Estimates, from a fitted model

Each compound, then its ML-estimated mean atomic volume [Å³]
RuFe₂Rb₃Br₁₂ is 33
GeTe0.95Pd0.05 is 27
Sr3BaO is 41
MgAgGaS3 is 22
La3WO7 is 14.8
TaNaKOF₅ is 15.6
FeCd₂ is 18.2
ZnRbH₂S₂ClO₆ is 14.9
MgGe₄PH₃O₄ is 14.7
H₄C₂I₃O is 19.8
VH6AuC2S2O2 is 12.6
orthorhombic CdH₄Br₂O₂ (space group Immm, orthorhombic) is 15.1
Ba2LaInTe5 is 36
Fe₂ZnP₂H₂O₁₀ is 10.2
CsSF₅ is 19.0
Ca₃TiC₃N₃ is 15.2
Ru₂B₃Si is 9.9
triclinic ZnH₁₄B₂I₄C₆Cl₂ (space group P1̄, triclinic) is 15.7
FeRuSe2O6 is 13.2
SnBa₂Te₂Se₂ is 35
ZnLiNaP₂O₇ is 11.4
CdH2WO5 is 11.7
Li2.92Na0.08B7O12 is 9.1
BiK₃Si₂O₇ is 16.0
GaKF₃ is 15.3
Na2TeH6SO10 is 10.7
SrMo₂.₉₁W₀.₀₉P₂S₁₄ is 24
rhombohedral FeLiSiO₄ (space group R3, rhombohedral) is 10.6
Ga₁₀K₂Na₂O₁₇ is 13.4
Cs2FeCl5 is 30
AsH6AuC4N2F6 is 11.9
Pt₆In₁₁Pr₅ is 22